Approximate values from a learned model for real and hypothetical materials:

[ML-r2SCAN with HSE06 band edges] Sr3GeO5 (P4/ncc, #130), Li substituting for Sr, under the most favorable growth conditions for the defect (remark: further charges may be stable): midgap formation energy = 0.34 eV
[ML-r2SCAN+rVV10 with HSE06 band edges] Ca4Zn2As2Te3 (P-3m1, #164), P substituting for As, under the most favorable growth conditions for the defect (remark: further charges may be stable): midgap formation energy = 0.10 eV
[an ML model of the study of a defect (r2SCAN, against HSE06's band edges)] Sr3LaZr4AsO11 (P21, #4), H interstitial (remark: further charges may be stable): defect formation energy (DFE) with EF at the center of the band gap, under defect-favoring growth conditions = 1.05 eV
[an ML model of the study of a defect (r2SCAN, against HSE06's band edges)] Hf2GeSiO8 (P-1, #2), H interstitial (remark: further charges may be stable): defect formation energy (DFE) with EF at the center of the band gap, under defect-favoring growth conditions = 1.14 eV